Ca₆Fe₅PtRhW [No. 123] by ML-r2SCAN => density ρ 5.4 g/cm3
Sc2CuN [Cmcm] by ML-r2SCAN => real part of the dielectric constant at a wavelength of 633 nm 3
AlAs/AlP0.5625Sb0.4375 on Ge(110) by ML-HSE06 + SOC => predicted Eg(second layer) 1.1 eV
CaTa6C3S6 [C2/m] by ML-PBEsol => DOS at the Fermi level 0.26 per eV per atom